Machine-learning estimates, not calculations

compound	space group	case	functional	result
4H-silicon carbide	-	complex of a Fe interstitial and vanadium substituting for Si	ML-estimated HSE06	binding energy E_b (neutral pair from neutral constituents, positive = bound) 1.54 eV
HZO (HfZrO4)	Pc	N(i)–Li(i) center, an ordered alloy	surrogate HSE06	binding energy E_b (Li(i)^• + N(i)′ → (Li(i)–N(i))^×, positive = bound) 0.48 eV
rhombohedral LAO	R-3c	Na(La)–C(Al) center	ML-predicted HSE06	binding energy E_b (C(Al)^•• + Na(La)^× → (C(Al)–Na(La))^••, positive = bound) 1.02 eV
β-gallium(III) oxide	-	complex of a vanadium interstitial and Y substituting for Ga	ML-HSE06	binding energy E_b (Y(Ga)^× + vanadium(i)^•• → (Y(Ga)–vanadium(i))^••, positive = bound) 0.05 eV
sinoite (disilicon dinitride oxide)	-	Co(i)–Nb(Si) center	ML-estimated HSE06	binding energy E_b (Nb(Si)^• + Co(i)^•• → (Nb(Si)–Co(i))^•••, positive = bound) -1.14 eV
monoclinic hafnia	-	Na(i)–Sc(Hf) center	surrogate HSE06	binding energy E_b (Sc(Hf)^× + Na(i)^• → (Sc(Hf)–Na(i))^•, positive = bound) 0.3 eV
wurtzite zinc(II) oxide	-	Na(i)–Na(Zn) center	ML-estimated HSE06	binding energy E_b (neutral pair from neutral constituents, positive = bound) 3.27 eV
monoclinic zirconium dioxide	-	Cl(O)–As(Zr) center	estimated HSE06	binding energy E_b (As(Zr)′ + Cl(O)^• → (As(Zr)–Cl(O))^×, positive = bound) 1 eV
quartz (silicon dioxide)	P3_221	P(Si)–Ca(Si) center	estimated HSE06	binding energy E_b (Ca(Si)′′ + P(Si)′ → (Ca(Si)–P(Si))′′′, positive = bound) -0.26 eV
cubic indium(III) phosphide	F-43m	Cr(i)–Zn(In) center	ML-HSE06	binding energy E_b (neutral pair from neutral constituents, positive = bound) 1.68 eV
2H-tungsten disulphide	-	Se(S)–O(S) center	surrogate HSE06	binding energy E_b (neutral pair from neutral constituents, positive = bound) 0.01 eV
β-silicon nitride	-	N(i)–Ca(Si) center	ML-predicted HSE06	binding energy E_b (Ca(Si)^• + N(i)^• → (Ca(Si)–N(i))^••, positive = bound) 2.21 eV
α-gallium(III) nitride	-	Cl(i)–Hf(Ga) center	estimated HSE06	binding energy E_b (p-type limit, E_F = E_v, positive = bound) -0.13 eV
wurtzite aluminum nitride	P6_3mc	Mn(i)–C(i) center	ML-predicted HSE06	binding energy E_b (E_F = E_v + E_g/2, positive = bound) 2.07 eV
corundum (aluminum oxide)	-	Mg(Al)–Ba(Al) center	ML-estimated HSE06	binding energy E_b (Ba(Al)^× + Mg(Al)′ → (Ba(Al)–Mg(Al))′, positive = bound) 0.44 eV
cubic yttria	Ia-3	Be(i)–In(Y) center	surrogate HSE06	binding energy E_b (E_F = E_v + E_g/2, positive = bound) 0.38 eV
bixbyite indium(III) oxide	Ia-3	N(i)–K(i) center	estimated HSE06	binding energy E_b (K(i)^• + N(i)^× → (K(i)–N(i))^•, positive = bound) 0.31 eV
periclase (magnesia)	-	Co(i)–Hf(Mg) center	ML-predicted HSE06	binding energy E_b (n-type limit, E_F = E_c, positive = bound) 0.95 eV
zinc-blende gallium(III) arsenide	-	V(Ga)–Ba(Ga) center	ML-predicted HSE06	binding energy E_b (Ba(Ga)^× + V(Ga)^× → (Ba(Ga)–V(Ga))^×, positive = bound) 1.68 eV
cubic diamond (carbon)	-	F(i)–Be(C) center	estimated HSE06	binding energy E_b (Be(C)′ + F(i)′ → (Be(C)–F(i))′′, positive = bound) 0.38 eV
molybdenite (molybdenum disulphide)	P6_3/mmc	V(S)–Nb(Mo) center	ML-HSE06	binding energy E_b (Nb(Mo)′ + V(S)^× → (Nb(Mo)–V(S))′, positive = bound) 0.06 eV
tetragonal germania	-	Zn(Ge)–In(Ge) center	ML-HSE06	binding energy E_b (neutral pair from neutral constituents, positive = bound) 0.74 eV
rutile stannic oxide	P4_2/mnm	Be(i)–Be(Sn) center	surrogate HSE06	binding energy E_b (Be(Sn)′′ + Be(i)^•• → (Be(Sn)–Be(i))^×, positive = bound) 3.05 eV
sphalerite zinc telluride	-	H(i)–W(Zn) center	estimated HSE06	binding energy E_b (W(Zn)^• + H(i)′ → (W(Zn)–H(i))^×, positive = bound) 0.84 eV